Calculated results with some random noise added

Within approximate HSE06, Be on Al's site next to Sc on Al's site in wurtzite AlN in P63mc is found to have a binding energy of the pair in charge state -1 of 0.16 eV.
Within approximate HSE06, the N_O-Y_Al pair in α-Al2O3 (remark: N_O–Y_Al(+4) may not be converged; the host may rearrange around N_O–Y_Al(+4); N_O(+4) may not be converged) is found to have a binding energy evaluated at the valence band's top of 0.74 eV.
S on O's site next to a vacancy of Ga in β-Ga2O3 in C2/m was studied in approximate HSE06 (remark: S_O–v_Ga can rearrange into a lower defect; v_Ga can rearrange into a lower defect), where its pair binding energy at total charge -1 equals 2.9 eV.
The Y_La-H_i complex in hexagonal La2O3 in P-3m1 was studied in approximate HSE06 (remark: a level of Y_La(-1) may be missing), where its complex binding energy with E_F at the conduction band's bottom equals -0.13 eV.